Task: estimate the ML-r2SCAN with HSE06 band edges result for Mo5Si3 on InP(001) (remark: this method failed a lab check).
Answer: n-SBH 0.39 eV

Q: What does ML-r2SCAN with HSE06 band edges give for SiGe(110) contacted by Hf5Si3 (remark: this method failed a lab check)?
A: The n-SBH is 0.57 eV.

Q: What does ML-r2SCAN with HSE06 band edges give for ZnO(0001) contacted by CaAu5 (remark: this method failed a lab check)?
A: The n-SBH is -0.16 eV.

Q: What does ML-r2SCAN with HSE06 band edges give for ZnO(0001) contacted by RuSb (remark: this method failed a lab check)?
A: The n-SBH is -0.51 eV.

Task: estimate the ML-r2SCAN with HSE06 band edges result for GaN(0001) contacted by CaSi (remark: this method failed a lab check).
Answer: n-SBH 0.43 eV

Q: What does ML-r2SCAN with HSE06 band edges give for InAlAs2(001) contacted by FeSn (remark: this method failed a lab check)?
A: The n-SBH is 0.52 eV.

Q: What does ML-r2SCAN with HSE06 band edges give for Ge(001) contacted by Ta2Co (remark: this method failed a lab check)?
A: The n-SBH is 0.58 eV.

Task: estimate the ML-r2SCAN with HSE06 band edges result for ZrZn on CdSe(000-1) (remark: this method failed a lab check).
Answer: n-SBH 0.11 eV

Task: estimate the ML-r2SCAN with HSE06 band edges result for GaAs(001) contacted by InBi (remark: this method failed a lab check).
Answer: n-SBH 0.82 eV

Task: estimate the ML-r2SCAN with HSE06 band edges result for NbPt2 on ZnTe(110) (remark: this method failed a lab check).
Answer: n-SBH 1.11 eV

Q: What does ML-r2SCAN with HSE06 band edges give for GaAs(001) contacted by Ti2Pd3 (remark: this method failed a lab check)?
A: The n-SBH is 0.60 eV.

Task: estimate the ML-r2SCAN with HSE06 band edges result for ScRu on Si(111), with segregated Y (remark: this method failed a lab check).
Answer: n-SBH 0.30 eV